Calculated results with some random noise added

When Ca in place of one Al atom paired with Mg on the Al site in wurtzite AlN is calculated with approximate HSE06, the binding energy for all-neutral constituents is 1.24 eV.